According to ML-r2SCAN, a Ca3V/amorphous Al2O3 gate stack, with 7 O/nm² at the interface (remark: a learned potential made the glass) has an ideal work of separation with unrelaxed surfaces of 2.37 J/m^2. According to ML-r2SCAN, a crystalline Sc/amorphous Al2O3 gate stack (remark: a learned potential made the glass) has an ideal work of separation with unrelaxed surfaces of 4.69 J/m^2.